Please note that all values here are machine-learned estimates of the indicated method's results, not actual calculations or measurements. Some random noise has been added.

Turning to O on Si's site next to W on Si's site in diamond cubic Si (Fd-3m), the ML-predicted HSE E_b (positive means attraction) for neutral defects amounts to 2.75 eV.
For the pair binding energy (neutral pair from neutral constituents, positive if bound) for B on Si's site next to Ba on Si's site in diamond cubic Si (Fd-3m), the ML-predicted HSE value is 1.2 eV.
ML-predicted HSE | Au(Si)-F(Si) in silicon-I | binding energy of the complex (neutral defects, positive if bound) | about 2.0 eV
If ML-predicted r²SCAN is used for Tl on Ge (110) with a single Sb atom replacing Ge at the interface (remark: an idealized interface), the resulting segregation energy (final minus initial energy as the dopant leaves the semiconductor interior for the best interface site) is -1.3 eV.
ML-predicted r²SCAN predicts the work of separation (relaxed, with the impurity staying on whichever surface gives the lower energy) for a layer of Co (0001) on a substrate of CaF₂ (111) with Ti at a dose of 9.2e14 cm^-2 sandwiched between them (remark: not checked against measurements) to be 1.0 J m⁻².
Estimated neutral-state binding energy for 1L MoSe₂ containing a single C atom replacing Mo and the Mo vacancy as nearest neighbours (ML-predicted HSE): 1.7 eV.
For In_{Ge}–In_{Ge} in zinc blende SiGe (an ordered alloy), the ML-predicted HSE binding energy (positive if they attract) (between neutral defects) is about 0.7 eV.
Applied to the Mg (hcp)/Si (110) heterointerface hosting interstitial Co (remark: an idealized interface), ML-predicted r²SCAN gives the segregation energy (best interface site versus semiconductor bulk, negative values favour pile-up) as -1.7 eV.
The value we adopt for the ML-predicted HSE pair binding energy (positive means attraction) for neutral pair from neutral constituents of Cr on Si's site next to interstitial Fe in α-quartz SiO2 (P3221) is 5.49 eV.
The relaxed film-substrate work of separation for Al₃Sc (111) on HfSi (210) with B at a dose of 4.7e14 cm^-2 between them (remark: not checked against measurements), according to ML-predicted r²SCAN, is 2.3 J m⁻².
The ML-predicted HSE data give the binding energy (positive if they attract) (between neutral defects) for the complex formed by a Br-for-Ge substitution and an As-for-Si substitution in zinc-blende GeSi (chemically ordered alloy) as 1.72 eV.
For a nearest-neighbor Ag_i–Cr_Si pair in alpha-quartz silicon dioxide (P3_221), the ML-predicted HSE E_bind for neutral defects (positive if bound) is 5.0 eV.
The short answer is that the ML-predicted HSE E_bind for neutral defects (energy released on pairing) for a missing Hf atom adjacent to a Cu atom occupying a Hf lattice site in tetragonal HfSiO₄ (#141) is 0.7 eV.
